Surrogate-model predictions

| Crystal | Method | Remark | Ideal work of separation [J m-2] |
|---|---|---|---|
| I41md NbAs(001)/P63/mmc Tc(0001) interface | surrogate r²SCAN+rVV10 | - | 4.84 |
| P63/mmc Ti3AlC2(0001)/F-43m CdTe(110) interface | surrogate r²SCAN+rVV10 | this method failed a lab check: work of separation | 2.22 |
| I4/mmm Rb2HgO2(001)/P42/mnm ZnF2(110) interface | surrogate r²SCAN+rVV10 | - | 0.33 |
| TiN(001) bonded to WO3(010) (monoclinic tungsten trioxide structure) | surrogate r²SCAN+rVV10 | this method failed a lab check: a work of adhesion's change between two substrates | 1.24 |
| Im-3m Nb(110)/Pnma CaTiO3(010) interface | surrogate r²SCAN+rVV10 | this method failed a lab check: work of separation | 2.51 |
| I41md NbAs(001)/Pnma Mg2SiO4(100) interface | surrogate r²SCAN+rVV10 | this method failed a lab check: work of separation | 1.37 |
| R-3 CrCl3(0001)/R-3m NaRhO2(0001) interface | surrogate r²SCAN+rVV10 | - | 0.47 |
| R3m NiS(11-20) on Fd-3m YRh2(100) | surrogate r²SCAN+rVV10 | - | 3.35 |
| Cmcm ZrGe2(021)/Pm-3m CsAu(110) interface | surrogate r²SCAN+rVV10 | this method failed a lab check: work of separation | 0.92 |
| Pnnm PtGe2(010) on P63/mmc Hf2S(10-12) | surrogate r²SCAN+rVV10 | - | 3.15 |
| P43212 ZnP2(001)/Pbcn BiVO4(010) interface | surrogate r²SCAN+rVV10 | - | 0.87 |
| Fddd Ag2SeO4(001)/R-3m RbTmO2(0001) interface | surrogate r²SCAN+rVV10 | - | 0.52 |
| R-3m Ti5Al2C3(0001)/I4/mmm Ca2ZnN2(001) interface | surrogate r²SCAN+rVV10 | this method failed a lab check: work of separation | 3.59 |
| Pmc21 AlInN2(010) [wurtzite (10-10)]/Cmc21 Si2N2O(100) interface | surrogate r²SCAN+rVV10 | - | 2.61 |
| Fddd Ag2SeO4(001)/P-3m1 La2O3(0001) interface | surrogate r²SCAN+rVV10 | - | 0.91 |
| P6/mmm BaAg5(10-10) on P6/mmm YGa2(0001) | surrogate r²SCAN+rVV10 | - | 2.15 |
| R-3m SnSb2Te4(0001)/P63/mmc LiO(10-10) interface | surrogate r²SCAN+rVV10 | - | 0.26 |
| Pnma Nb2C(011) on P63/mmc CuAlO2(10-10) | surrogate r²SCAN+rVV10 | this method failed a lab check: work of separation | 2.07 |
| Cmcm LaRh(001)/Fm-3m Pt(100) interface | surrogate r²SCAN+rVV10 | - | 4.05 |
| Im-3m Ta(100)/I4/mmm Ca4P2O(001) interface | surrogate r²SCAN+rVV10 | this method failed a lab check: work of separation | 1.32 |
| I4/mmm HfH2(101)/Pca21 Bi2MoO6(110) interface | surrogate r²SCAN+rVV10 | this method failed a lab check: work of separation | 1.59 |
| Ir(111) on YF3(010) (β-YF3 structure) | surrogate r²SCAN+rVV10 | this method failed a lab check: a work of adhesion's change between two substrates | 0.43 |
| P-6m2 NbN(10-10)/P63/mmc InGaO3(11-20) interface | surrogate r²SCAN+rVV10 | this method failed a lab check: work of separation | 1.11 |
| Cmcm HfGe2(010)/Cmcm HfSi2(001) interface | surrogate r²SCAN+rVV10 | - | 2.7 |